Machine-learning estimates, not calculations

crystal  functional  remark  work of separation (WoS) [J/m2]
P4/mmm TiAl(001) on P21/c XeF3(10-1)  ML-r2SCAN+rVV10  this method failed a lab check: work of separation  7.43